compound & symmetry & method & result \\
\hline
tetragonal Pt$_3$Ir$_9$Mo$_2$Hf$_2$ & No. 123 & ML-DFT (r2SCAN) & estimated E$_g$ (with SOC) 0.00 eV \\
tetragonal Pt$_5$Ti$_4$Mg & No. 123 & ML-DFT (r2SCAN) & width of the photon-energy range with hyperbolic dispersion 0.000 eV \\
monoclinic U$_2$K$_5$O$_4$F$_9$ & No. 15 & ML-DFT (r2SCAN) & estimated E$_g$ (with SOC) 2.61 eV \\
trigonal RbTe$_2$O$_6$ & No. 149 & ML-DFT (r2SCAN) & electron density-of-states effective mass 1.30 m_e \\